Crystal  Symmetry  System  Method  Energy to exchange two nearby atoms [eV]
IrIn3  P63/mmc  In and Ir on each other's sites, charge: 0  ML-DFT (r2SCAN)  2.00
PtPd$_{2}$Fe$_{21}$  Im$\bar{3}$m, No. 229  (Pt_Fe + Fe_Pt) defect complex, charge: 0  ML-DFT (r2SCAN)  -0.14
RuSc$_{3}$Ge$_{3}$  Pnma, No. 62  (Ru_Ge + Ge_Ru) defect complex, charge: 0  ML-DFT (r2SCAN)  1.81
BeZnSiO$_{4}$  R3c, No. 161  (O_Si + Si_O) defect complex, charge: 0  ML-DFT (r2SCAN)  12.30
As$_{2}$O$_{3}$  R$\bar{3}$c, No. 167  (As_O + O_As) defect complex, charge: 0  ML-DFT (r2SCAN)  4.32
AlGa$_{2}$N$_{3}$  Imm2, No. 44  (Ga_Al + Al_Ga) defect complex, charge: 0  ML-DFT (r2SCAN)  0.04
CdRbH$_{3}$  Pnma, No. 62  (Cd_Rb + Rb_Cd) defect complex, charge: 0  ML-DFT (r2SCAN)  2.28
Sn$_{2}$TiS$_{6}$  P$\bar{1}$, No. 2  (S_Sn + Sn_S) defect complex, charge: 0  ML-r2SCAN+rVV10  2.80